Estimated by a model fitted to DFT

| Crystal | Space group | System | Theory | Result |
|---|---|---|---|---|
| beta-Ga2O3 | C2/m | N_O-Ta_Ga pair | ML-predicted HSE06 | binding energy (positive if they attract) (N_O(+2) + Ta_Ga(+2) → N_O–Ta_Ga(+4)) -1.71 eV |
| theta-Al2O3 | - | Se_O-N_i pair | ML-estimated HSE06 | binding energy for Se_O(0) + N_i(0) → Se_O–N_i(0) 0.08 eV |
| diamond (C) | - | C_i-Li_i complex | ML-predicted HSE06 | binding energy of the pair in charge state -1 5.38 eV |
| low quartz (SiO2) | - | complex of beryllium on the silicon site and carbon substituting for silicon | ML-HSE06 | energy lowering upon pairing, Be_Si(0) + C_Si(0) → Be_Si–C_Si(0) 1.17 eV |